Calculated results with some random noise added

crystal  space group  case  theory  remark  result
BAs  F-43m  Br(i), q = +1, zinc-blende  approximate r2SCAN  -  energy barrier for diffusion (excluding formation) (in all three dimensions) 0.96 eV
HfZrO4  Pc  Ta on Hf's site next to a vacancy of Zr, an ordered alloy  approximate HSE06  Ta_Hf–v_Zr can rearrange into a lower defect; v_Zr can rearrange into a lower defect  binding energy for Ta_Hf(+1) + v_Zr(-2) → Ta_Hf–v_Zr(-1) 0.73 eV
Ga2O3  -  Al_Ga with a neighbouring V_Ga in the -3 charge state, β-phase  approximate HSE06  r2SCAN's barrier changed by -0.31 eV from the smaller supercell to the larger, so it may not be converged in the cell's size  migration enthalpy (along [0 1 0]) 2.78 eV
monoclinic HfO2  -  In_Hf-Sr_Hf pair  approximate HSE06  the host may rearrange around In_Hf–Sr_Hf(-1); the host may rearrange around Sr_Hf(0)  defect-pair binding energy for In_Hf(-1) + Sr_Hf(0) → In_Hf–Sr_Hf(-1) 0.82 eV
bixbyite Y2O3  -  N_O-N_O complex  approximate HSE06  -  neutral binding energy 1.47 eV
α-Al2O3  -  Cl on O's site next to a vacancy of Al  approximate HSE06  Cl_O–v_Al can rearrange into a lower defect  +1/0 charge-state transition energy above the VBM 1.42 eV
MgO  Fm-3m  N on O's site next to Ti on Mg's site  approximate HSE06  -  E_B (neutral) 3.82 eV
zircon, ZrSiO4  -  S_O–V_O complex, q = 0  approximate r2SCAN  At the highest saddle the closed shell isn't the lowest electronic state  energy barrier for diffusion (excluding formation) (in all three dimensions) 3.96 eV
tungstenite (WS2)  P63/mmc  Re on W's site next to a vacancy of W  approximate HSE06  -  position of the 0/-1 level above the VBM -0.06 eV
bulk hexagonal BN  -  interstitial Zn with charge +2  approximate r2SCAN  -  rate-limiting migration barrier (within the (0 0 1) plane) 0.31 eV
hexagonal La2O3  -  nearest-neighbor pair of a H_i interstitial and a N atom occupying an O site  approximate HSE06  -  neutral-state association energy 4.01 eV
rhombohedral LaAlO3  -  F on O's site next to F on O's site  approximate HSE06  -  binding energy when E_F lies at the conduction band's bottom -0.08 eV
GaN  -  +3 state of Ti atom at an interstitial site, wurtzite, unpaired electrons: 1  approximate r2SCAN  -  long-range migration barrier (within the (0 0 1) plane) 1.94 eV
diamond cubic Si  Fd-3m  Zn substituting for Si immediately neighbouring one Si atom in an interstitial position  approximate HSE06  Zn_Si–Si_i(0) has rearranged away from the named sites  binding energy (Fermi level at the conduction band's bottom) 2.64 eV
GaSb  -  O in interstitial configuration [0], zinc-blende  approximate r2SCAN  -  rate-limiting migration barrier (in all three dimensions) 1.24 eV
zinc-blende ZnS  -  Cl-on-S substitution and the V_Zn defect on neighbouring sites  approximate HSE06  -  binding energy (positive if they attract) (between neutral defects) 3.16 eV